Estimated by a model fitted to DFT

When an Ir4Si5(001)/WTe2(001) stack is calculated with estimated r²SCAN+rVV10, the work of separation is 1.05 J m-2.
We ran estimated r²SCAN+rVV10 on Ni(111)/FeB-type ZrSi(111) (remark: this method has passed no lab check, and failed one on pairs that react) and found that its work of separation is 3.78 J m-2.
We ran estimated r²SCAN+rVV10 on Ag(111) on B-ended ReB2(0001) (rhenium diboride structure) (remark: this method has passed no lab check, and failed one on pairs that react) and found that its work of separation is 1.72 J m-2.
We ran estimated r²SCAN+rVV10 on an YH2(111)/YNi2(111) stack and found that its work of separation is 1.97 J m-2.
When a hexagonal CdS(0001)A/Bi2Se3(0001) stack is calculated with estimated r²SCAN+rVV10, the work of separation is 0.28 J m-2.
We ran estimated r²SCAN+rVV10 on Pm-3m HfRu(111) on Fm-3m Ar(111) (remark: this method failed a lab check: work of separation) and found that its work of separation is 0.21 J m-2.
We ran estimated r²SCAN+rVV10 on a HoMg(110)/hexagonal CdSe(11-20) stack (remark: this method failed a lab check: work of separation) and found that its work of separation is 1.7 J m-2.
We ran estimated r²SCAN+rVV10 on a NbSi2(10-10)/SrTiO3(100) stack (remark: this method failed a lab check: work of separation) and found that its work of separation is 2.07 J m-2.
We ran estimated r²SCAN+rVV10 on a ZnGa2O4(100)/K2MgH4(001) stack and found that its work of separation is 0.95 J m-2.
We ran estimated r²SCAN+rVV10 on P4/mmm TiAl(110) on Im-3m Cr(110) and found that its work of separation is 3.5 J m-2.
When Pm-3m PrB6(111) on R-3m Bi(0001) is calculated with estimated r²SCAN+rVV10, the work of separation is 0.5 J m-2.
We ran estimated r²SCAN+rVV10 on a Cu(100)/KSmS2(0001) stack (remark: this method failed a lab check: work of separation) and found that its work of separation is 0.3 J m-2.
We ran estimated r²SCAN+rVV10 on a LaB6(111)/Pm(0001) stack and found that its work of separation is 2.39 J m-2.
When a cubic CdS(100)/TiS2(0001) stack is calculated with estimated r²SCAN+rVV10, the work of separation is 0.33 J m-2.
When a Gd2BiO2(103)/Mg2Si(111) stack is calculated with estimated r²SCAN+rVV10 (remark: this method failed a lab check: work of separation), the work of separation is 1.02 J m-2.
We ran estimated r²SCAN+rVV10 on a Hf3AlN(021)/AlTi4N3(0001) stack and found that its work of separation is 4.1 J m-2.